# Approximate values from a learned model for known or invented materials (not first-principles results)

Task: estimate the ML-r2SCAN result for DyMoO₄Br (P1̄, triclinic).
Answer: vibrational free energy at 50 K 60 meV atom⁻¹